formula, symmetry, case, functional, remark, result
cesium molybdenum oxide (Cs2MoO4), Pnma, -, ML-r²SCAN+U, -, shear modulus G 9.4 GPa
"a-P–Zn–Si–Al–O (12.1 at.% P, 10 at.% Zn, 7.8 at.% Si, 5.7 at.% Al and 64.4 at.% O)", -, -, ML-r²SCAN+rVV10, a learned potential made the glass, elastic modulus 63 GPa
VCu2In7 intermetallic, P4/mnc, -, ML-r2SCAN, -, compression modulus 68 GPa
HfK2SbS4, Pca21, -, ML-r²SCAN+rVV10, -, formation energy from the elements -1.35 eV/atom
AlAs0.5Sb0.5/Zn0.5Mg0.5Te on InP(110), -, -, ML-HSE06 + spin-orbit coupling, this method failed a lab check, ΔE_c (Zn0.5Mg0.5Te relative to AlAs0.5Sb0.5) 0.19 eV
tantalum molybdenum oxide (Ta2Mo3O14), R-3m, "neutral missing oxygen atom, O-rich", ML-r2SCAN, -, defect formation enthalpy ΔH_f 4.18 eV
La2W2O9, P1, -, ML-r²SCAN+rVV10, -, shear modulus G 50 GPa
LaTl3 intermetallic, Pm-3m, -, ML-r2SCAN, -, resistivity ρ at 300 K 22.0 micro-ohm cm
Li2GeTe2Se, Cmc21, -, ML-r²SCAN+rVV10, -, electron band mass 0.64 m0
CsLiZnGeP4, P-4b2, -, ML-r²SCAN+rVV10, -, formation energy from the elements -0.42 eV/atom
Os(0001) deposited on Mo-terminated MoB2(0001) (rhombohedral MoB2 type), -, -, ML-r²SCAN+rVV10, this method failed a lab check, interfacial work of separation 5.97 J m⁻²
LuInF6, Fm-3m, -, ML-r2SCAN, -, m_h* 3.19 m0
GaGe2SbSe6, R3, temperature: 300, ML-r²SCAN+rVV10, -, "isotopically pure average lattice thermal conductivity at 300 K (r2SCAN, BTE) 1.62 W/mK"
Cr4Cu2As5S8(001) surface, P1, -, an ML model of the study of adsorption in HSE06 (starting from r²SCAN+rVV10's structures), -, ΔE_ads(H2O) at the HSE06 level -0.46 eV
magnesium tantalum oxide (Mg4Ta2O9), P1, -, ML-HSE06, without LO-TO splitting, highest-frequency Γ mode without LO–TO splitting 856 cm-1
NiP3/c-BN(110) metal-semiconductor junction, -, -, ML-r2SCAN, -, interfacial energy 3.70 J m⁻²